Q: What does ML-r²SCAN give for Mg solute in Mo at 600 K?
A: The GB segregation free energy is -0.52 eV.

Q: What does ML-r²SCAN give for Zn in Pd at 500 K?
A: The GB segregation free energy is -0.12 eV.